Surrogate-model predictions for materials that may not exist (not first-principles results).

With ML-r²SCAN+rVV10, we obtain for the (001) surface of SrMgO2 in Pbca an E_vac − E_VBM of 4.60 eV.

Calculations on the (011) facet of orthorhombic InCa2IrO5 in Immm with ML-r²SCAN yield an E_vac − E_VBM of 3.21 eV.

Calculations on the (101) surface of CaPt4O5 in I-4 with ML-r²SCAN+U yield an E_vac − E_VBM of 4.87 eV.

With ML-r²SCAN, we obtain for the (001) facet of tetragonal Sr2ReO4 in P4/n an E_vac − E_VBM of 2.54 eV.